Cs4MnNb2WO12 [P1]
functional: ML-HSE06
estimated band gap: 2.8 eV

FrCsCl2F8 [P21]
functional: ML-HSE06
estimated band gap: 5.4 eV

La2HfTe4Se [Pnma]
functional: ML-HSE06
estimated band gap: 0.8 eV

Pr3As5O12 [I-43m]
functional: ML-HSE06
remark: 4f levels left out
estimated band gap: 4.8 eV

FeCoBa4N4 [Pnma]
functional: ML-HSE06
estimated band gap: 1.2 eV

Cr6Hf3Se2O28 [Cmcm]
functional: ML-HSE06
estimated band gap: 3.4 eV

RbAg3S2 [C2/m]
functional: ML-DD-r²SCANH with spin-orbit coupling
estimated band gap: 1.5 eV

C14H17BrSe2 [P2_1]
functional: ML-HSE06
estimated band gap: 3.6 eV

C6H14O4 [P2_1/c]
functional: ML-HSE06
estimated band gap: 7.3 eV

Pd2P2O7 [C2/m]
functional: ML-HSE06
estimated band gap: 2.8 eV

TaNd3O7 [Cmcm]
functional: ML-HSE06
remark: 4f levels left out
estimated band gap: 5.0 eV

Bi3AgGaYTe8 [P2/c]
functional: ML-HSEsol
estimated band gap: 0.6 eV

MoNiEu2O8 [I-4]
functional: ML-HSE06
estimated band gap: 1.3 eV

NbTaNiO6 [P-42_1m]
functional: ML-HSE06
estimated band gap: 4.0 eV

Rb4GeO4 [C2/m]
functional: ML-HSE06
estimated band gap: 4.1 eV

CaNa2F4 [Pbam]
functional: ML-HSE06
estimated band gap: 8.5 eV

Sn4AgO4Cl [P4/n]
functional: ML-HSE06
estimated band gap: 2.2 eV

ordered Mg0.25Cd0.75Br2 [R-3m]
functional: ML-HSE06
estimated band gap: 4.1 eV

CuCaGe3 [C2/m]
functional: ML-HSE06
estimated band gap: 0.0 eV

Fe2Co4GaAl [P-1]
functional: ML-HSE06
estimated band gap: 0.0 eV

TlCsTe [P2_1/c]
functional: ML-HSE06
estimated band gap: 1.8 eV

Al5Bi3Te2S10 [P-3]
functional: ML-HSE06
estimated band gap: 1.9 eV

PaAl2TlCl8 [Pmm2]
functional: ML-HSE06
estimated band gap: 1.8 eV

Al2GaPd4Au3Li10As10 [C2]
functional: ML-HSE06
estimated band gap: 0.1 eV

Ba3P2F4 [P4/mmm]
functional: ML-HSE06
estimated band gap: 0.0 eV

RuCuAgF6 [P4_2nm]
functional: ML-HSE06
estimated band gap: 1.0 eV

AlInBaTe4 [I222]
functional: ML-HSE06
estimated band gap: 1.7 eV

PaNaOS2 [Cmcm]
functional: ML-HSE06
estimated band gap: 2.4 eV

AuCuS [Pbcm]
functional: ML-GW (G₀W₀@HSE06)
estimated band gap: 1.7 eV

Li4BRh3O8 [R-3m]
functional: ML-HSE06
estimated band gap: 3.3 eV

Ge14H15ClN2O [P-1]
functional: ML-HSE06
estimated band gap: 2.1 eV

Al5Rh4 [P-4c2]
functional: ML-HSE06
estimated band gap: 0.0 eV